Rough figures, taken from calculations and perturbed at random

approximate HSE06 gives a B_Ga-Sc_Ga pair in gallium nitride a transition level above valence band (+1/0) of 0.44 eV.

approximate HSE06 gives S on O's site next to interstitial N in monoclinic HfO2 [P21/c] (remark: S_O–N_i(+5) can rearrange into a lower defect; S_O–N_i(+5) may not be converged; S_O–N_i(+3) can rearrange into a lower defect; S_O–N_i can rearrange into a lower defect; a level of S_O–N_i may be missing) a transition level above valence band (+5/+3) of 1.62 eV.

approximate HSE06 gives an Al_Si-V_O pair in hafnium silicate [#141] a transition level above valence band (-1/-2) of 6.34 eV.

approximate HSE06 gives a Li_Al-Mg_Al pair in aluminum nitride a transition level above valence band (+1/0) of 0.44 eV.

approximate HSE06 predicts that a Zn_Ga-H_i pair in IGZO [#10] (chemically ordered alloy) has a transition level above valence band (+1/0) of -0.01 eV.

approximate HSE06 predicts that a Sn_Si-Si_i pair in silicon has a transition level above valence band (+2/0) of 0.69 eV.

approximate HSE06 predicts that a Hf_Ge-V_O pair in α-quartz germanium dioxide has a transition level above valence band (+2/0) of 3.7 eV.

approximate HSE06 predicts that a C_Al-V_Al pair in sapphire (alumina) has a transition level above valence band (+1/0) of 1.13 eV.

approximate HSE06 gives the V_Si defect in 3C-silicon carbide (remark: v_Si can rearrange into a lower defect) a transition level above valence band (0/-1) of 1.63 eV.

approximate HSE06 gives a La_Hf-N_O pair in ordered Hf0.5Zr0.5O2 [#7] (chemically ordered alloy) a transition level above valence band (0/-2) of 1.95 eV.

approximate HSE06 predicts that a Si_B-V_N pair in boron nitride [#216] has a transition level above valence band (0/-1) of 4.16 eV.

approximate HSE06 gives Hf on La's site next to interstitial O in hexagonal La2O3 [P-3m1] a transition level above valence band (+1/-1) of 1.91 eV.

approximate HSE06 predicts that a La_Ca-V_Ca pair in calcium fluoride [#225] (remark: the host may rearrange around La_Ca–v_Ca(+1)) has a transition level above valence band (+1/0) of 1.05 eV.

approximate HSE06 predicts that B on Si's site next to Ti on Si's site in beta-Si3N4 [P63/m] has a transition level above valence band (-1/-2) of 3.54 eV.

approximate HSE06 gives As on Ga's site next to Zn on Ga's site in zinc-blende GaAs [F-43m] a transition level above valence band (+1/0) of 0.21 eV.

approximate HSE06 predicts that a Ca_Zr-Sr_Zr pair in baddeleyite (zirconia) (remark: the host may rearrange around Ca_Zr–Sr_Zr(+1); a lower state of Ca_Zr–Sr_Zr(+1) may be missing; the host may rearrange around Ca_Zr–Sr_Zr(0)) has a transition level above valence band (+1/0) of 0.74 eV.

approximate HSE06 gives the V_Se defect in zinc selenide (remark: at or just beyond a band edge in HSE06) a transition level above valence band (0/-2) of 2.85 eV.

approximate HSE06 predicts that a Ga_Sn-Ga_Sn pair in rutile tin dioxide [#136] (remark: the host may rearrange around Ga_Sn–Ga_Sn(+1)) has a transition level above valence band (+1/0) of 0.5 eV.

approximate HSE06 predicts that a F_O-S_O pair in low quartz (silica) (remark: F_O–S_O(+1) has rearranged away from the named sites) has a transition level above valence band (+1/-1) of 5.08 eV.

approximate HSE06 gives a Na_Sn-V_O pair in alpha-tin monoxide (remark: at or just beyond a band edge in HSE06) a transition level above valence band (+1/-1) of 1.12 eV.

approximate HSE06 predicts that a Sn_In-H_i pair in CuAu-I ordered In0.5Ga0.5As (chemically ordered alloy) has a transition level above valence band (+2/0) of 0.65 eV.

approximate HSE06 predicts that a Na_Zn-V_Zn pair in cubic zinc sulfide (remark: the host may rearrange around Na_Zn–v_Zn(0); Na_Zn–v_Zn can rearrange into a lower defect) has a transition level above valence band (0/-1) of 0.62 eV.

approximate HSE06 gives Ge on Ga's site next to a vacancy of Ga in β-Ga2O3 [C2/m] (remark: the host may rearrange around Ge_Ga–v_Ga(+1)) a transition level above valence band (+1/0) of 0.62 eV.

approximate HSE06 predicts that F on O's site next to a vacancy of O in cubic Sc2O3 [Ia-3] has a transition level above valence band (-1/-3) of 5.28 eV.